Machine-learning estimates, not calculations

ML-predicted HSE06 predicts that Ga on Sn's site next to W on Sn's site in rutile SnO2 in P42/mnm (remark: shallow levels aren't counted) has a charge-state transition level (+/0) referenced to the VBM of 2.7 eV.
ML-HSE06 gives Ti on Si's site next to interstitial C in 4H-SiC in P63mc (remark: shallow levels aren't counted) a charge-state transition level (+/0) referenced to the VBM of 1.36 eV.
ML-estimated HSE06 predicts that the S–Fe complex (S_N–Fe_i) in hexagonal boron nitride (remark: shallow levels aren't counted) has a charge-state transition level (2+/+) referenced to the VBM of 1.81 eV.
ML-estimated HSE06 gives the S–Sb complex (S_N–Sb_Ga) in GaN (gallium nitride) (remark: shallow levels aren't counted) a charge-state transition level (2+/+) referenced to the VBM of 2.87 eV.